# Output of a DFT surrogate for materials that may not exist (not calculations)

Sr(111) coating on CaZrO3(001) | ML-r2SCAN+rVV10 with HSE06 band edges | electron barrier: 0.72 eV
CuPd(110) on Si-ended La2SiO5(010) (X1 oxyorthosilicate structure) | ML-r2SCAN+rVV10 with HSE06 band edges | electron barrier: 2.69 eV
Sr(111) coating on SrO(110) | ML-r2SCAN+rVV10 with HSE06 band edges | electron barrier: 0.65 eV
RuAl(110) on YOF(0001) (rhombohedral oxyfluoride structure) | ML-r2SCAN+rVV10 with HSE06 band edges | electron barrier: 3.03 eV
Os(0001) coating on baddeleyite-structured ZrO2(−111) | ML-r2SCAN+rVV10 with HSE06 band edges | electron barrier: 1.95 eV
Ni(001) coating on BaF2(110) | ML-r2SCAN+rVV10 with HSE06 band edges | electron barrier: 3.48 eV
Ta(110) coating on BaO(110) | ML-r2SCAN+rVV10 with HSE06 band edges | electron barrier: -0.17 eV
Au(001) on CaF2(110) (fluorite structure) | ML-r2SCAN+rVV10 with HSE06 band edges | electron barrier: 5.32 eV
Sb(0001) on Y2SiO5(−111) (X2 oxyorthosilicate structure) | ML-r2SCAN+rVV10 with HSE06 band edges | electron barrier: 3.48 eV
Ir(001) coating on β-silicon nitride-structured Si3N4(0001) | ML-r2SCAN+rVV10 with HSE06 band edges | electron barrier: 4.16 eV
Os(0001) coating on ZnAl2O4(001) | ML-r2SCAN+rVV10 with HSE06 band edges | electron barrier: 2.87 eV
Ru(0001) coating on Y2Si2O7(110) | ML-r2SCAN+rVV10 with HSE06 band edges | electron barrier: 2.51 eV